Estimates, from a fitted model

# ML-estimated direct gap [electron volts]; ML-estimated melting point [kelvin]; ML-estimated average volume per atom [Å³]
cadmium zinc oxide (Cd0.74Zn0.26O) 2.2, 1557, 12.49
CaS0.2Se0.8 4.5, 2349, 25.4
GaSbSe9Tb4 (#41) 1.8, 1415, 24.6
Cs2AgBiBr4.53Cl1.47 2.8, 796, 35.1
potassium titanium selenide (KTiSe2) (#194) 1.1, 1496, 23.8
O5Sb2Sn2 (#164) 2.2, 1186, 17.03